Crystal & Symmetry & Case & Method & Ionization potential [eV] \\
\hline
monoclinic KInTe2 & C2/c, monoclinic & (010) face, from the bulk band edges & ML-HSE06 & 4.79 \\